Machine-learning estimates:

Formula	Theory	Interfacial energy [J/m^2]
MgIr2 contact on β-Ga2O3(-201)	ML-DFT (r2SCAN)	0.00